The (11-20) surface of Li2Hg2Te3 (R-3m) was studied in ML-r2SCAN+D4, where its work function φ equals 4.8 eV.
Within ML-r2SCAN meta-GGA, Ru$_3$Ir (Immm, #71) is found to have a bulk elastic modulus of 349 GPa.